Output of a DFT surrogate (not simulated directly)

Task: estimate the ML-r2SCAN+rVV10 with HSE06 band edges result for a Hf₃AlN(010) (Cmcm) contact to InGaAs₂(100) (P-4m2) [zincblende (110)], lattice match 4 (remark: this method failed a lab check).
Answer: n-SBH 0.02 eV

Q: What does ML-GGA-PBEsol give for GaTe₈As₃ [P-3m1]?
A: The room-temperature resistivity is 61 μΩ-cm.

Q: What does ML-r2SCAN+rVV10 give for glassy (BaO)₀.₇₄₁(Ta₂O₅)₀.₁₇₆(ZrO₂)₀.₀₈₂ (remark: a learned potential made the glass)?
A: The ρ is 6.12 g/cm³.

Q: What does ML-r2SCAN with HSE06 band edges give for a substitutional As impurity at the Ge site (As_Ge) in CdAg₂GeO₄ [I-4] (in the growth regime where the defect forms most readily) (remark: further charges may be stable)?
A: The energy of defect formation with the Fermi level at the gap centre is -0.44 eV.

Task: estimate the ML-r2SCAN meta-GGA result for IrKSi₂O₆ [P-4].
Answer: G-modulus 41.3 GPa

Task: estimate the ML-r2SCAN meta-GGA result for CaBeC₂O₆ [P-42₁m].
Answer: G-modulus 40.8 GPa

Q: What does ML-r2SCAN meta-GGA give for the (1-10) surface of ZnGe13Si17P [P1]?
A: The electron work function is 4.87 eV.

Q: What does ML-r2SCAN with HSE06 band edges give for a substitutional Ga dopant (Ga_Ge) in germanium (Ge) [Fd-3m] (remark: further charges may be stable)?
A: The trap level Et − Ev (0/−) is 0.03 eV.

Q: What does ML-r2SCAN meta-GGA give for Ni as a dilute alloying solute in face-centered cubic elemental ruthenium?
A: The solution energy E_sol (elemental solute reference) is 0.38 eV.

Q: What does ML-HSE06 hybrid DFT give for glassy (SiO₂)₀.₉₂₅(Y₂O₃)₀.₀₇₅ (remark: a learned potential made the glass)?
A: The predicted Eg (with band tails) is 6.06 eV.

Q: What does ML-r2SCAN with HSE06 band edges give for B on C's site in YAl3C3 [P63/mmc] (in the growth that favours it most) (remark: further charges may be stable)?
A: The energy of defect formation with the Fermi level at the gap centre is 1.15 eV.

Task: estimate the ML-r2SCAN meta-GGA result for a (110) slab of AuBaSi₃ [I4mm].
Answer: surface energy γ 0.77 J m⁻²

Task: estimate the ML-r2SCAN meta-GGA result for a-Fe₆₀Co₈B₁₂P₂₀ (remark: a learned potential made the glass).
Answer: ρ 6.95 g/cm³

Task: estimate the ML-r2SCAN meta-GGA result for In₂AsP(001) with an YGe overlayer.
Answer: specific interfacial energy -0.52 J m⁻²

Q: What does ML-r2SCAN meta-GGA give for PtCu₂CoMn₂ [P4/mmm]?
A: The bulk modulus B0 is 159 GPa.

Q: What does ML-r2SCAN+rVV10 give for a (001) slab of SnSr₅Se₆ [C2/m]?
A: The surface energy γ is 0.63 J m⁻².